None of the values below was calculated or measured; each is a machine-learned estimate of what the named method would yield. Some random noise has been added.

For reference, the estimated HSE06 defect-defect binding energy for F at an interstitial site paired with substitutional Br on the Se site at nearest-neighbour distance in WSe2 (P63/mmc) (remark: all defects neutral) is 1.4 eV.
The neutral complex binding energy that estimated HSE06 assigns to Hf0.5Zr0.5O2 in hafnia's polar orthorhombic form, with Hf and Zr in alternate (001) planes containing Ca substituting for Hf and interstitial Sc as nearest neighbours is about 6.7 eV.
Estimated HSE06 puts the neutral-state binding energy for the nearest-neighbour configuration of a single vanadium interstitial and the O monovacancy in rhombohedral LaAlO3 at 1.8 eV.
For a system consisting of the nearest-neighbour pair of a vacant Be site and the Fe_Be substitutional defect in BeO (P63mc) (remark: all defects neutral), the estimated HSE06 defect-defect binding energy is 7.2 eV.
Question: For the first-neighbour pair formed by P occupying one O site and one S atom in place of a host O atom in quartz-type GeO2 (remark: all defects neutral), what is the pairwise binding energy in estimated HSE06? Answer: 0.51 eV.
Density functional theory with estimated HSE06 puts the pairing energy (isolated neutral defects minus neutral pair, positive if bound) for the 1NN complex of interstitial Co with Sc on the Ga sublattice in InGaAs2 (P-4m2) at about 0.6 eV.
Here the defect-pair binding energy (all species neutral, positive for attraction) for Ca occupying one Mo site and Si at a site normally held by Mo in adjacent positions in the bulk 2H-MoS2 lattice is given by estimated HSE06 as about 0.7 eV.
What does estimated HSE06 give for the association energy (energy released on pairing, with all species neutral) of a complex of substitutional As on the O site and interstitial Mo at nearest-neighbour separation in monoclinic ZrO2? 3.73 eV.
With exchange and correlation described by estimated HSE06, the pair binding energy (energy of the isolated neutral defects minus that of the neutral pair) for the P-on-O substitution and the B_i defect on neighbouring sites in rock-salt MgO is 5.0 eV.
System: the nearest-neighbour pair of substitutional Na on the W site and a single Zn adatom in monolayer WS2; functional: estimated HSE06; neutral binding energy (referenced to the two isolated neutral defects, positive if pairing is favoured): 2.5 eV.
System: a complex of a single S interstitial and the P-on-O substitution at nearest-neighbour separation in bixbyite In2O3 (remark: all defects neutral); functional: estimated HSE06; pairwise binding energy: 1.75 eV.
